Estimates for ideal, clean interfaces

With ML-r²SCAN+rVV10, we obtain for P4/mbm Mo3B2(100) on P43212 Y2Ge2O7(001) (remark: this method failed a lab check: work of separation) a work of separation (WoS) of 1.6 J m-2.
Calculations on K2PtS2(011) covered by V2Se9(110) with ML-r²SCAN+rVV10 yield a work of separation (WoS) of 0.4 J m-2.
With ML-r²SCAN+rVV10, we obtain for cubic GaN(100) covered by FeF2(001) a work of separation (WoS) of 3.2 J m-2.
With ML-r²SCAN+rVV10, we obtain for P4/mmm FeNi(101) on R-3m RbLaS2(10-14) (remark: this method failed a lab check: work of separation) a work of separation (WoS) of 1.2 J m-2.
With ML-r²SCAN+rVV10, we obtain for WSi2(110) covered by Ir3Si(110) a work of separation (WoS) of 5.3 J m-2.
Calculations on AlInAs2(100) [zincblende (110)] covered by PaN(100) with ML-r²SCAN+rVV10 (remark: this method failed a lab check: work of separation) yield a work of separation (WoS) of 1.5 J m-2.
Calculations on CaBr2(010) covered by InSe(0001) (P6_3/mmc) with ML-r²SCAN+rVV10 yield a work of separation (WoS) of 0.1 J m-2.
Calculations on Ba2CaWO6(110) covered by TbAs(100) with ML-r²SCAN+rVV10 (remark: this method failed a lab check: work of separation) yield a work of separation (WoS) of 1.5 J m-2.